# Values estimated by a neural network for possibly hypothetical materials (not simulated directly)

crystal  space group  case  method  remark  result
Ca9As2S6  P-31m  As on Ca's site, in the growth that favours it most  ML-r²SCAN+rVV10 with HSE06 band edges  further charges may be stable  energy of defect formation with the Fermi level at the gap centre 2.3 eV
Si0.5Ba0.33La0.17O1.233N0.235 glass  -  -  ML-r²SCAN+rVV10  a learned potential made the glass  Young modulus 66 GPa
84.4SiO2-10.4Al2O3-5.2Ta2O5 glass (mol%)  -  -  ML-DFT-r2SCAN  a learned potential made the glass  formation energy -2.9 eV/atom
amorphous Mn48Ge42Al10 oxide  -  -  ML-DFT-HSE06  a learned potential made the glass  predicted band gap (tail states included) 3.9 eV